Estimates, from a fitted model

# ML-estimated θ_D [K]; ML-estimated mean atomic volume [Å³]; ML-estimated formation enthalpy [eV atom⁻¹]; ML-estimated coefficient of thermal conductivity [W/m·K]
CaTe9Pt17Pb3 is 168 20.9 -0.33 6.9
BaSbPd is 196 29.4 -0.99 13.5
Pr3Ni5 is 208 18.09 -0.30 11.6
AlH5C8SBrO2 is 240 13.85 -0.32 2.53
ZnGaCrO4 is 563 10.44 -2.25 5.6
PdSe0.85Te0.15S is 219 20.6 -0.26 3.48
Al2ZrNi4As4 is 353 14.67 -0.62 6.4
NiC12O5 is 315 15.58 -0.14 8.2
Ir2O is 301 12.60 -0.07 43.1
Ca2Cu3(AsO)2 is 280 15.17 -1.32 6.8
V3P is 546 12.65 -0.70 9.5
CsCo2B2F11 is 293 14.23 -2.82 1.70
Co2O is 363 10.38 -0.69 18.6